Properties predicted by machine learning for real and hypothetical materials (not simulated directly).

crystal  symmetry  system  method  remark  result
HgB4N4  P-6m2  -  ML-DFT (r2SCAN)  -  bulk modulus B0 101 GPa
YGe3Au2  I-43d  -  ML-DFT (r2SCAN)  -  enthalpy of formation -0.31 eV atom⁻¹
ScCo8  I4/mmm  -  ML-DFT (r2SCAN)  -  enthalpy of formation -0.03 eV atom⁻¹
magnesium indium telluride (MgIn2Te4)  I-4  evaluated at temperature T = 300 K  ML-r2SCAN+rVV10  -  monoisotopic lattice thermal conductivity 3.09 W/m·K
amorphous Al63Si31Ca6 oxynitride with 17% N  -  -  ML-r2SCAN+rVV10  a learned potential made the glass  ΔE_form -2.79 eV atom⁻¹
melt-quenched amorphous Si24.6Al10.5O64.9  -  -  an ML model of a learned potential  -  density (d) 2.31 g cm⁻³
Al2Zn3GeBi2Se10  R-3m  Ge vacancy, in the growth limit that most favours this defect  ML-r2SCAN with HSE06 band edges  further charges may be stable  ΔHf (EF = E_VBM + Eg/2) -0.14 eV
Sc3Ir8Rh  R3m  V_{Ir} migration, path: the easiest  ML-r2SCAN on a learned potential's paths  -  diffusion barrier 1.93 eV
SrF2(110)/Ho2O2Se(0001) interface, fit 2  -  -  ML-r2SCAN+rVV10  this method failed a lab check  ideal work of separation (W_sep) 0.80 J/m2
Mo2AuGa8  P4/mmm  -  ML-DFT (r2SCAN)  -  enthalpy of formation -0.13 eV atom⁻¹
Zn2TeSe  Cm  Sb incorporated on the Te sublattice, in the growth limit that most favours this defect  ML-r2SCAN+rVV10 with HSE06 band edges  further charges may be stable  ΔHf (EF = E_VBM + Eg/2) 0.46 eV
interface of Ga0.75In0.25As with Al0.125In0.875As, pseudomorphic on InP(001)  -  -  ML-HSE06 with spin–orbit coupling  this method failed a lab check  conduction band discontinuity ΔEc (positive if higher in In0.875Al0.125As) -0.05 eV
Y3Sc2Sn3  P4/m  (100) surface plane  ML-DFT-PBEsol  -  surface energy per unit area 1.23 J/m2
zinc metatitanate (ZnTiO3)  R-3  neutral O vacancy, O-rich regime  ML-hybrid DFT (HSE06)  -  defect formation energy 5.27 eV
melt-quenched amorphous Zr29.1Sr6.4O64.5  -  -  ML-r2SCAN+rVV10  a learned potential made the glass  mass per unit volume 5.24 g cm⁻³
RbTl3Cr2As2F12  P-4m2  -  ML-DFT (r2SCAN)  -  modulus of rigidity (G) 13.9 GPa